Estimates from a network trained on simulations for real and hypothetical materials (not simulated directly):

ML-DFT-r2SCAN run on Sc4PdRh3 in P-43m finished: imaginary dielectric function ε2 (interband only) at 5 eV = 13
ML-DFT-r2SCAN run on orthorhombic Cs2PdV3 in Cmmm, #65 finished: imaginary dielectric function ε2 (interband only) at 5 eV = 3.2